To the reader: each result here is what a machine-learned model estimates the named functional would give, not a calculation or measurement. Some random noise has been added.

Note that the ML-HSE06 binding energy (cost of moving the two defects far apart, all species neutral) for W on the Ga sublattice and substitutional As on the O site side by side in β-Ga2O3 is 0.1 eV.
Turning to Mg on the Si sublattice at an interface site in the HfGe2/Si(110) stack (remark: an idealized interface), the ML-r2SCAN segregation energy per atom (most stable interface position minus a position inside the semiconductor) amounts to -2.2 eV.
For fluorite CaF2 with Sn at a site normally held by Ca sitting right next to Si occupying one F site (remark: all defects neutral), the ML-HSE06 defect-defect binding energy is about 5.1 eV.
This section concerns interstitial Cl with the Bi-on-P substitution as its nearest neighbour in zinc-blende GaP (remark: all defects neutral), whose pair binding energy in ML-HSE06 is about 0.4 eV.
Property: pair binding energy (neutral charge states, negative if unbound); system: the nearest-neighbour pair of a single Sb atom replacing Ge and one Ru atom in place of a host Ge atom in germanium; ML-HSE06 value: about 0.9 eV.
